{"formula": "amorphous Ni52Zr44Ti4", "xc": "ML-r²SCAN", "remark": "a learned potential made the glass; the modulus is about 15% above a fully relaxed glass's", "tensile modulus [GPa]": 89}
{"formula": "a-Al₀.₆₄La₀.₁₉Ba₀.₁₇O₁.₄₁₅", "xc": "ML-r2SCAN+rVV10", "remark": "a learned potential made the glass", "tensile modulus [GPa]": 85}
{"formula": "a-As₀.₁Sb₀.₁₆Te₀.₄₅Se₀.₂₉", "xc": "ML-r2SCAN+rVV10", "remark": "a learned potential made the glass", "tensile modulus [GPa]": 18.9}
{"formula": "a-HfBOxNy (Hf:B = 70:30, O:N = 59:41)", "xc": "ML-r2SCAN+rVV10", "remark": "a learned potential made the glass", "tensile modulus [GPa]": 144}